Properties predicted by machine learning for possibly hypothetical materials

Re3Ge7 [Cmcm] was studied in ML-DFT-r2SCAN, where its interband ε2 (1.25 eV) equals 7.5.
SrAu2Ru3 [C2/m] was studied in ML-DFT-r2SCAN, where its interband ε2 (1.25 eV) equals 36.8.
MgBi2PdPb2 [P-4m2] was studied in ML-DFT-r2SCAN, where its interband ε2 (1.25 eV) equals 36.6.
La2MnAuN [P4/mmm] was studied in ML-DFT-r2SCAN, where its interband ε2 (1.25 eV) equals 18.2.
Hf2MnCu3Rh6 [I41/amd] was studied in ML-DFT-r2SCAN, where its interband ε2 (1.25 eV) equals 33.1.
Pr4Ca3Cu2 [C2/m] was studied in ML-DFT-r2SCAN, where its interband ε2 (1.25 eV) equals 28.5.
Within ML-r2SCAN+rVV10, Sr2Au3Sn5 [Cmc21] is found to have an interband ε2 (1.25 eV) of 35.0.
Sc12AlFe2Ag6Rh3 [Imm2] was studied in ML-DFT-r2SCAN, where its interband ε2 (1.25 eV) equals 20.4.
Within ML-DFT-r2SCAN, Y2Al3Ga2 [R-3m] is found to have an interband ε2 (1.25 eV) of 35.6.
Within ML-DFT-r2SCAN, BaY2Zr3Sc2P8 [Imma] is found to have an interband ε2 (1.25 eV) of 6.9.
Within ML-DFT-r2SCAN, Ti5Ga2As [I4/mcm] is found to have an interband ε2 (1.25 eV) of 25.9.
Within ML-DFT-r2SCAN, SrPdGe2 [Cmcm] is found to have an interband ε2 (1.25 eV) of 15.6.
Within ML-r2SCAN+rVV10, La8As3SeS4 [R-3m] is found to have an interband ε2 (1.25 eV) of 0.581.
Within ML-DFT-r2SCAN, Ti2ReN [R-3m] is found to have an interband ε2 (1.25 eV) of 31.2.
Within ML-DFT-r2SCAN, Hf4AgAu3 [P4/mmm] is found to have an interband ε2 (1.25 eV) of 21.8.
Within ML-DFT-r2SCAN, B2Fe4Sb [C2/m] is found to have an interband ε2 (1.25 eV) of 32.3.